Properties predicted by machine learning

AlN(10-10) contacted by BaGe by ML-r2SCAN => specific interface energy γ_i 1.8 J/m2